At the ML-r2SCAN+rVV10 level, amorphous Hf26.5Sr6Si2.8O64.7 (remark: a learned potential made the glass) shows a mass density ρm of 8.0 g/cm³.
According to an ML model of the study of a defect (r2SCAN, against HSE06's band edges), Mn_Zn in tetragonal Zn2GaPN4 (space group I-4) (remark: further charges may be stable) has a formation energy of the defect with the Fermi level at mid-gap, under growth conditions that favour it of 0.4 eV.
At the ML-DFT-r2SCAN level, trigonal Mg4As2O9 (space group P-3c1) shows a Tr(κL)/3 of the isotopically pure material at room temperature (BTE, r2SCAN functional) of 11 W/(m K).
According to ML-DFT-r2SCAN, a neutral O vacancy in Hf7SnO16 (space group P-1) (O-rich) has an E_f of 4.6 eV.
At the ML model of a dielectric-dependent hybrid + spin-orbit coupling level, β-Al0.5In0.25Ga1.25O3/β-Al0.75Ga1.25O3 on β-In0.5Ga1.5O3(010) (remark: this method failed a lab check) shows a conduction band lineup (second layer measured from the first layer) of 0.4 eV.
According to ML-r2SCAN+rVV10, a dilute Nb solute in Sb (space group R-3m) has a heat of solution ΔH_sol from the pure element of 1.6 eV.
At the ML-DFT-r2SCAN level, tetragonal Pt2MnAl (space group P4/mmm) shows an enthalpy of formation of -0.9 eV atom⁻¹.
At the ML model of a dielectric-dependent hybrid + spin-orbit coupling level, NaTaO3/AgTa0.25Nb0.75O3 on SrHf0.25Ti0.75O3(001) (remark: this method failed a lab check) shows a conduction band lineup (second layer measured from the first layer) of -0.9 eV.
At the ML-DFT-r2SCAN level, amorphous Al74As26 oxide (remark: a learned potential made the glass) shows a DC dielectric constant of 9.
At the ML-r2SCAN with HSE06 band edges level, Al_Mg in tetragonal Mg8Ti7C2N16 (space group I-42d) (remark: further charges may be stable) shows a (+/0) charge transition level above the VBM of 2.0 eV.
According to ML-r2SCAN+rVV10 with HSE06 band edges, I4/mmm Bi2O2Se(112) on P3121 Te(10-10) has a valence band lineup (film measured from the substrate) of -0.8 eV.
At the ML-r2SCAN+rVV10 level, amorphous Si21Sr8.8Ti8.4O50N11.7 (remark: a learned potential made the glass) shows a mass density ρm of 3.3 g/cm³.
At the ML-DFT-HSE06 level, orthorhombic Y2GeNbN5 (space group Cmc21) shows a predicted band gap of 1.2 eV.
According to ML-DFT-r2SCAN, the (11-20) trigonal Ca2Ni2AlON3 surface (space group P3m1) has a γ_surf of 1.5 J/m^2.
According to ML-DFT-r2SCAN, amorphous Ta11.9Al9.9Si8.6Ti2.6O67 (remark: a learned potential made the glass) has a predicted gap with tail states of 3.4 eV.
According to ML-r2SCAN+rVV10 with HSE06 band edges, orthorhombic YAlO3(110) with a rhombohedral Ni3S2(10-11) overlayer (remark: this method failed a lab check) has a Schottky barrier to the conduction band of 3.6 eV.